Estimates, from a fitted model

For each compound: ML-estimated bandgap [eV]; ML-estimated thermal conductivity [W/mK]; ML-estimated Hill shear modulus [gigapascals]
Fe3As2H14O15F3 = 2.98 2.24 23.8
KGd0.92Fe0.08S2 (R-3m, no. 166) = 2.74 1.95 25.8
DyLiTe2 = 1.75 1.43 21.1
K0.3Na1.77YAg0.928Cl6 = 4.63 0.55 8.9
Cd0.52Zn0.48O (Fm-3m, no. 225) = 2.84 5.2 56
Ca4SmIr3O12 = 0.37 2.65 54
Li2ZnSiSe4 = 3.08 2.31 17.7
Li0.15Na3.55NiTeO6 (P-1, no. 2) = 3.13 2.43 46.6